Surrogate-model predictions

Te on N's site next to a vacancy of N in wurtzite GaN (space group P63mc) was studied in estimated HSE06, where its pairing energy (positive if bound) for Te(N)^+ + v(N)^- ⇌ (Te(N)–v(N))^0 equals 1.75 eV.